YUAl5Ni5 (space group C2/m) by ML-DFT (r2SCAN) -> plasma frequency 2.4 eV
La4Hf2Sc4N9 (space group P-31m), (11-20) surface by ML-DFT (r2SCAN) -> work function 2.3 eV
Li5AlO4 (space group Pbca), Sc_Al, optimal growth conditions for forming the defect by ML-r2SCAN with HSE06 band edges (remark: further charges may be stable) -> formation energy with Fermi level in mid gap 0.7 eV
LiYSc2Ag4Au2 (space group Fdd2) by ML-DFT (r2SCAN) -> bulk modulus 89 GPa
InVO3F2 (space group P21/m) by ML-DFT (r2SCAN) -> bulk modulus 79 GPa
body-centered cubic Ta, single germanium impurity atom by ML-DFT (r2SCAN) -> heat of solution from its element -0.6 eV
Ge3SiTe4 (space group Pm-3m) by ML-r2SCAN+rVV10 -> bulk modulus 58 GPa
InGaP (50% In)/AlAsP (68.75% P) heterojunction (substrate: GaAs0.34P0.66(110)) by ML-HSE06 with spin–orbit coupling (remark: this method failed a lab check) -> electron barrier from the first layer into the second -0.3 eV
film of Ru2P on O-terminated diamond (001) by ML-r2SCAN with HSE06 band edges (remark: this method failed a lab check) -> electron barrier 3.1 eV
crystalline NbYC2 on a-ZrO2 by ML-DFT (r2SCAN) (remark: a learned potential made the glass; this method failed a lab check) -> effective work function 3.8 eV
SrO (001) (rock salt type) covered by Cu (111) by ML-r2SCAN+rVV10 with HSE06 band edges -> electron barrier 2.5 eV
Sc3Ta3Co2RuRh3 (space group I4/mmm) by ML-DFT (r2SCAN) -> plasma frequency 3.4 eV
face-centered cubic Au, single cobalt impurity atom by ML-DFT (r2SCAN) -> heat of solution from its element 0.6 eV
AlGaAs (18.75% Al)/GaP heterojunction (substrate: InP(001)) by ML-HSE06 with spin–orbit coupling (remark: this method failed a lab check) -> electron barrier from the first layer into the second 0.0 eV
VNi3 (001)/RuSb2 (010) interface by ML-r2SCAN+rVV10 (remark: this method failed a lab check) -> work of separation 2.9 J/m²
C15H19ClN2OS (space group P-1) by ML-r2SCAN+rVV10 -> energy of formation -0.1 eV/atom
TiAl (101)/LaInO3 (110) interface by ML-r2SCAN+rVV10 (remark: this method failed a lab check) -> work of separation 2.7 J/m²
amorphous As77Si11K9Hf3 oxide by ML-r2SCAN+rVV10 (remark: a learned potential made the glass) -> density 3.9 g/cm³
BaCaBr4 (space group P2/c) by ML-hybrid DFT (HSE06) -> predicted band gap 5.8 eV
amorphous Zr0.67Mg0.33O1.67 by ML-r2SCAN+rVV10 (remark: a learned potential made the glass) -> Young's modulus 137 GPa
crystalline NbScC2 on a-SiO2 by ML-DFT (r2SCAN) (remark: a learned potential made the glass; this method failed a lab check) -> effective work function 3.9 eV
Ba2BiSbO6 (01-12)/InGaSb2 (001) [zincblende (100)] interface by ML-r2SCAN+rVV10 (remark: this method failed a lab check) -> work of separation 0.9 J/m²
MgNiPdZn (space group F-43m) by ML-DFT (r2SCAN) -> energy of formation -0.4 eV/atom
K2SrZnSb2 (space group Pmc21) by ML-r2SCAN+rVV10 (remark: without LO-TO splitting) -> top optical phonon 176 cm-1